Machine-learning estimates, not calculations

compound, functional, remark, work of separation [J/m²]
Al3Sc(111) on CaMoO4(112) (scheelite structure), surrogate r2SCAN+rVV10, this method failed a lab check: a work of adhesion's change between two substrates, 0.94
Pm-3m ScRh3(111) deposited on Im-3m Nb(111), surrogate r2SCAN+rVV10, -, 4.46
C2/c LaNbO4(22-1) on P63/mmc InSe(0001), surrogate r2SCAN+rVV10, -, 0.46
I41/amd Sn(110) on Pnma LaYO3(001), surrogate r2SCAN+rVV10, this method failed a lab check: work of separation, 1.03
P6/mmm ZrB2(10-11) deposited on P213 CoSi(110), surrogate r2SCAN+rVV10, -, 3.14
Pm-3m HfRu(100) on Im-3m W(110), surrogate r2SCAN+rVV10, -, 5.65
C2/m NbAs2(20-1) deposited on P41212 SiO2(100), surrogate r2SCAN+rVV10, this method failed a lab check: work of separation, 1.72
Pm-3m VTc(111) deposited on Fm-3m PbSe(111), surrogate r2SCAN+rVV10, this method failed a lab check: work of separation, 2.69
P6/mmm MgB2(10-11) on Pm-3m Ti3AlC(100), surrogate r2SCAN+rVV10, -, 3.37
P-3m1 Ni2In3(0001) on P63/mmc Sm(0001), surrogate r2SCAN+rVV10, -, 2.49
I4/mcm CuAl2(110) deposited on P63/mmc InSe(0001), surrogate r2SCAN+rVV10, this method failed a lab check: work of separation, 0.47
P63/mmc TaS2(0001) deposited on Pm-3m MgAg(100), surrogate r2SCAN+rVV10, -, 2.06